Predictions of a model fitted to DFT for real and hypothetical materials

With ML-DFT-r2SCAN, we obtain for hexagonal ZnPd2Ba in #194 a reflectivity for light of wavelength 650 nm of 46.9 %.